Compound, Space group, Method, Electron density-of-states effective mass [m₀]
Br6K4Sr, No. 63, ML-r2SCAN+rVV10, 0.39
BeNa2S4Si, No. 82, ML-DFT (r2SCAN), 1.09
F11K2NNpZr, No. 14, ML-DFT (r2SCAN), 30
MnO5SnTi, No. 15, ML-r2SCAN+U, 0.53
As6Ba5Sn2, No. 55, ML-r2SCAN+rVV10, 0.190
CsNaIrF6, P312, ML-DFT (r2SCAN), 14.9
F6H16Mn22N4O8S2U, No. 2, ML-r2SCAN+rVV10, 4.1
Na4TiS4, P21/c, ML-r2SCAN+rVV10, 7.2